# ML estimates for possibly hypothetical materials (not first-principles results)

ML-r²SCAN+rVV10 run on Mo11Hf6RhO48 [Cm] finished: hole effective mass = 15.5 m_e
ML-r2SCAN run on melt-quenched amorphous Ga48Ge23As29 (at.%) (remark: a learned potential made the glass) finished: static k value = 19.5
ML-r2SCAN run on Ti10P5Ru [P-62m] finished: plasma frequency ωp = 2.35 eV
ML-r2SCAN run on Nb3Hf electrode on a-SiO2 (remark: a learned potential made the glass) finished: unrelaxed W_sep = 2.64 J/m^2
ML-HSE06 run on Al5C3N [P6_3/mmc], interstitial C (C_i) (remark: further charges may be stable) finished: ε(0/-) − Ev = 1.61 eV
ML-r2SCAN run on Sm3Si6N11 [P4bm] (remark: without LO-TO splitting) finished: highest-frequency Γ mode without LO–TO splitting = 1157 cm^-1
ML-r²SCAN+rVV10 run on melt-quenched amorphous SnO2–GeO2 (81 mol% SnO2, 19 mol% GeO2) (remark: a learned potential made the glass) finished: ρ = 6.17 g/cm³
ML-r²SCAN+rVV10 with HSE06 band edges run on Bi2Se3 monolayer in contact with Ti(0001) (remark: this method failed a lab check) finished: n-SBH = -0.41 eV
ML-HSE06 run on Ga2SeS2 [C2/m] finished: optical permittivity ε_opt = 5.70
ML-r2SCAN run on Cu6SmO8 [Fm-3m] finished: bulk modulus K = 144 GPa
ML-r2SCAN run on CaLaIr2Zn [Imm2] finished: predicted E_gap = 0.00 eV
ML-r²SCAN+rVV10 run on NiCa8As5Se3 [I-4] finished: bulk modulus K = 53 GPa
ML-r2SCAN run on HfMg on amorphous HfO2 (remark: a learned potential made the glass) finished: unrelaxed W_sep = 2.37 J/m^2
ML-r²SCAN+rVV10 with HSE06 band edges run on hexagonal NbN(10-10) contact on KCl(100), fit 2 (remark: this method failed a lab check) finished: n-SBH = 4.64 eV
ML-r²SCAN with hybrid band edges run on film of a-Ti0.6Al0.4O1.8 on SiGe (remark: a learned potential made the glass; this method failed a lab check) finished: electron barrier from SiGe into Ti0.6Al0.4O1.8 = 0.78 eV
ML-r2SCAN run on Al2Pd2O7 [Fd-3m] finished: static εr = 14.3